ML estimates for materials that may not exist.

With ML-r2SCAN with HSE06 band edges, we obtain for a Hf3Rh5/Si(001) Schottky junction, with segregated B (remark: this method failed a lab check) a barrier height ΦBn of 0.56 eV. With ML-r2SCAN with HSE06 band edges, we obtain for a CaPb3/AlN(0001) Schottky junction (remark: this method failed a lab check) a barrier height ΦBn of 2.27 eV. With ML-r2SCAN with HSE06 band edges, we obtain for Nb6C5 on Ge(110) (remark: this method failed a lab check) a barrier height ΦBn of 0.48 eV. With ML-r2SCAN with HSE06 band edges, we obtain for ZrCu5 on Si(111) (remark: this method failed a lab check) a barrier height ΦBn of 0.34 eV. With ML-r2SCAN with HSE06 band edges, we obtain for WN on ZnSe(001) (remark: this method failed a lab check) a barrier height ΦBn of 1.22 eV. Calculations on HfW2 on InGaP2(110) with ML-r2SCAN with HSE06 band edges (remark: this method failed a lab check) yield a barrier height ΦBn of 0.74 eV. With ML-r2SCAN with HSE06 band edges, we obtain for Mo2B on AlGaN2(10-10) (remark: this method failed a lab check) a barrier height ΦBn of 1.68 eV. Calculations on a RhGe/6H-SiC(0001) Schottky junction with ML-r2SCAN with HSE06 band edges (remark: this method failed a lab check) yield a barrier height ΦBn of 1.31 eV.